README: all listed values are machine-learned estimates of what the stated method would give and should not be cited as calculations or measurements. Some random noise has been added.

Entry for an overlayer of copper(111) on Si-terminated X1 oxyorthosilicate-type lanthanum oxyorthosilicate (010) with S at 7.3 atoms per nm² at the buried interface (remark: not checked against measurements): ML-predicted r2SCAN meta-GGA impurity-modified work of separation = 0.1 J/m².
With the ML-predicted r2SCAN meta-GGA functional, the relaxed separation work (lower of the values for leaving the impurity on the film or on the substrate) for a film of silver(111) on pseudobrookite-type tantalum(V) nitride (110) with O at an areal density of 7.1 nm^-2 at the interface (remark: not checked against measurements) works out to about 1.10 J/m².
Based on ML-predicted r2SCAN meta-GGA, the work of separation (relaxed, with the impurity staying on whichever surface gives the lower energy) for an interface holding Al at 3/4 monolayer coverage between antimony(0001) and fluorite-type cobalt disilicide (111) (remark: not checked against measurements) is estimated at 0.55 J/m².
For the work of adhesion (energy per area to part the interface into relaxed surfaces, leaving the impurity where the energy is lower) of an interface holding Mg at 3/4 monolayer coverage between indium(101) and rock salt-type vanadium carbide (110) (remark: not checked against measurements), ML-predicted r2SCAN meta-GGA yields 1.24 J/m².
In ML-predicted r2SCAN+rVV10, the relaxed separation work (lower of the values for leaving the impurity on the film or on the substrate) associated with cobalt(0001) bonded to hafnium oxide (001) (tetragonal zirconia type) with 0.17 ML of Cl in between (remark: this method failed a lab check: a work of adhesion's change between two substrates) is 0.52 J/m².
Using ML-predicted r2SCAN+rVV10, we find that the film-substrate work of separation (including relaxation, with the impurity remaining on the surface where it is more stable) for tin(100) bonded to rock salt-type vanadium carbide (001) with 2.6 atoms/nm² of F in between (remark: this method has passed no lab check, and failed one on pairs that react) is 0.7 J/m².
ML-predicted r2SCAN meta-GGA puts the relaxed work of separation (impurity left on the energetically preferred surface) for silver(001) deposited over 10.4 Al atoms per square nanometre on delafossite-type PtCoO2(01-12) (remark: not checked against measurements) at 1.9 J/m².
The relaxed interfacial work of separation obtained with ML-predicted r2SCAN meta-GGA for Si-terminated 312 MAX-type titanium silicon carbide (0001) coated with tungsten(110), with C at 1/3 monolayer coverage at the boundary (remark: not checked against measurements) is 3.52 J/m².
In the ML-predicted r2SCAN+rVV10 description of indium(101) on Nb-terminated 211 MAX-type Nb2AlC(0001) with Cr at a dose of 1.3e15 cm^-2 between them (remark: this method has passed no lab check, and failed one on pairs that react), the relaxed film-substrate work of separation is 3.4 J/m².
We report the ML-predicted r2SCAN+rVV10 relaxed film-substrate work of separation for zirconia(001) (baddeleyite type) coated with cobalt(0001), with 8.7e14 Cl atoms per square centimetre at the boundary (remark: this method failed a lab check: a work of adhesion's change between two substrates) as 0.39 J/m².
The entry for the interface between palladium(001) and C-terminated tungsten carbide-type tungsten carbide (0001) containing 9.1 S atoms per square nanometre (remark: not checked against measurements) records the ML-predicted r2SCAN meta-GGA relaxed separation work (lower of the values for leaving the impurity on the film or on the substrate) as 1.8 J/m².
The table lists the ML-predicted r2SCAN meta-GGA relaxed work of separation for a layer of vanadium(110) on a substrate of X1 oxyorthosilicate-type lanthanum oxyorthosilicate (-101) with 6.9 atoms of Zr per square nanometre sandwiched between them (remark: not checked against measurements) as 1.23 J/m².
The relaxed separation energy per unit area obtained with ML-predicted r2SCAN meta-GGA for an interface holding a sheet density of 9.1e14 B atoms per cm² between molybdenum(110) and rock salt-type sodium chloride (110) (remark: not checked against measurements) is about 0.3 J/m².
For reference, the ML-predicted r2SCAN meta-GGA relaxed separation work for a film of rhodium(001) on zircon-type zirconium silicate (101) with 9.3 F atoms per square nanometre at the interface (remark: not checked against measurements) is 0.64 J/m².
What does ML-predicted r2SCAN meta-GGA give for the separation energy per unit area (after relaxation, impurity kept on the side that minimizes the energy) of tantalum(110) on Fe2P-type palladium silicide (10-11) with 1.2e15 B atoms per square centimetre between them (remark: not checked against measurements)? 2.42 J/m².
According to ML-predicted r2SCAN+rVV10, the film-substrate work of separation (including relaxation, with the impurity remaining on the surface where it is more stable) for CrB-type tantalum monoboride (111) covered first with H at 1/4 monolayer coverage and then with lanthanum(111) (remark: this method has passed no lab check, and failed one on pairs that react) equals about 3.1 J/m².
